Learned estimates of DFT results for real and hypothetical materials (not simulated directly)

| formula | symmetry | case | functional | remark | result |
|---|---|---|---|---|---|
| Dy6V8P2C13 | P42/ncm | - | ML-r2SCAN meta-GGA | - | elastic shear modulus 120 GPa |
| crystalline IrOs on amorphous HfO2 with 4.5 O/nm² between them | - | - | ML-r2SCAN meta-GGA | a learned potential made the glass; this method failed a lab check | effective work function 5.45 eV |
| CuAu(101) on LiAlO2(100) (γ-LiAlO2 structure) | - | - | ML-r2SCAN+rVV10 with HSE06 band edges | - | Schottky barrier Φn 2.82 eV |
| ZnSe/AlPSb (Sb content 18.75%) heterojunction (substrate: GaAs(001)) | - | - | ML-HSE06 with spin–orbit coupling | this method failed a lab check | valence band step from AlP0.8125Sb0.1875 to ZnSe -0.59 eV |
| Ge–Ga–La–O glass (26.1 at.% Ge, 5.2 at.% Ga, 3.5 at.% La and 65.2 at.% O) | - | - | ML-r2SCAN+rVV10 | a learned potential made the glass | mass density ρm 4.38 g/cm^3 |
| Zn2AlAsO2 | P-1 | - | ML-DD-RSH-CAM with spin-orbit coupling | - | predicted band gap Eg 1.76 eV |
| Ti-Co-Pd compound Ti6CoPd5 | C2/m | - | ML-GGA-PBEsol | - | intrinsic resistivity at 300 K 52 micro-ohm cm |
| yttrium monosilicide | I41/amd | neutral Si vacancy, Si-rich | ML-r2SCAN meta-GGA | - | formation energy 2.27 eV |
| Ag2HgSiTe4 | Pmn21 | (110) surface | ML-r2SCAN+rVV10 | - | ionization energy 5.06 eV |
| β-(Al0.375Ga0.625)2O3/β-AlGaO3 heterojunction (substrate: β-Ga2O3(010)) | - | - | an ML model of a dielectric-dependent hybrid with spin–orbit coupling | this method failed a lab check | conduction band step from β-Al0.75Ga1.25O3 to β-AlGaO3 0.31 eV |
| PbSnO3/AgTaO3 heterojunction (substrate: CaTiO3(001)) | - | - | an ML model of a dielectric-dependent hybrid with spin–orbit coupling | this method failed a lab check | conduction band step from PbSnO3 to AgTaO3 0.01 eV |
| radium gallium oxide Ra2Ga2O5 | Ima2 | Ra diffusion via vacancies, ion charge: 2, path: the easiest | ML-r2SCAN on a learned potential's paths | - | diffusion energy barrier 1.51 eV |
| fergusonite GdNbO4 (010)/tetragonal Zr3GeO8 (101) heterojunction | - | - | ML-r2SCAN+rVV10 with HSE06 band edges | 4f levels left out | valence band step from Zr3GeO8 to GdNbO4 -0.47 eV |
| rhombohedral Sb2Te2Se (0001)/413 MAX phase AlTi4N3 (0001) interface | - | - | ML-r2SCAN+rVV10 | this method failed a lab check | ideal work of separation (W_sep) 2.22 J m⁻² |
| CoSi2 on AlGaN2(0001) | - | - | ML-r2SCAN with HSE06 band edges | this method failed a lab check | Schottky barrier Φn 1.44 eV |
| cubic GaAs (111)B/cubic Si (111) heterojunction, fit 2 | - | - | ML-r2SCAN+rVV10 with HSE06 band edges | - | valence band step from Si to GaAs 0.14 eV |
| SiCOH glass (atomic ratio Si:C:O:H = 46:26:6:22, ρ = 2.374 g/cm³) | - | - | ML-r2SCAN+rVV10 | a learned potential made the glass | ΔE_form -0.15 eV per atom |
| chromium tungsten oxide CrWO4 | P21/c | - | ML-HSE06 hybrid DFT | - | predicted band gap Eg 0.74 eV |
| Cr3Al2B4 | Immm | (101) surface | ML-r2SCAN meta-GGA | - | surface energy per unit area 2.37 J m⁻² |
| yttrium zinc nitride YZn3N3 | P63/mmc | H interstitial defect | ML-DD-RSH-CAM | further charges may be stable | (+1/0) CTL above the VBM 2.09 eV |
| indium tantalum cobalt sulfide In2TaCo2S6 | P3m1 | - | ML-r2SCAN+rVV10 | - | elastic shear modulus 19.7 GPa |
| Sn(PO4)F | P4/n | B incorporated on the P sublattice | ML-r2SCAN with HSE06 band edges | further charges may be stable | (0/-1) CTL above the VBM 2.09 eV |
| monolayer WSe2 in contact with Au (110) | - | - | ML-r2SCAN+rVV10 | - | Wad (unrelaxed) 0.75 J m⁻² |
| monolayer SnS2 in contact with WSi2 (110) | - | - | ML-r2SCAN+rVV10 | - | Wad (unrelaxed) 3.17 J m⁻² |
| C18H26Cl2O14S2 | P-1 | - | ML-r2SCAN+rVV10 | - | CBM effective mass 7.2 m_0 |
| LaPb3 on ZnO(0001) | - | - | ML-r2SCAN with HSE06 band edges | this method failed a lab check | Schottky barrier Φn -0.49 eV |
| GeAsSbTe glass (atomic ratio Ge:As:Sb:Te = 13:13:13:61) | - | - | ML-r2SCAN+rVV10 | a learned potential made the glass | mass density ρm 5.54 g/cm^3 |
| hexagonal Si3N4 (11-20)/cubic NbRuSb (110) heterojunction | - | - | ML-r2SCAN+rVV10 with HSE06 band edges | - | valence band step from NbRuSb to Si3N4 -1.99 eV |
| strontium aluminum oxide SrAlO3 | P-1 | - | ML-r2SCAN meta-GGA | - | predicted band gap Eg 3.89 eV |
| titanium(II) bromide | P63/mmc | - | ML-optB86b-vdW | - | ΔHf -1.20 eV per atom |
| CaSiTeS glass (atomic ratio Ca:Si:Te:S = 25:13:18:44) | - | - | ML-r2SCAN+rVV10 | a learned potential made the glass | Young's modulus E 27.7 GPa |
| lithium calcium germanate | I-42m | (101) surface plane | ML-r2SCAN meta-GGA | - | surface energy per unit area 1.14 J m⁻² |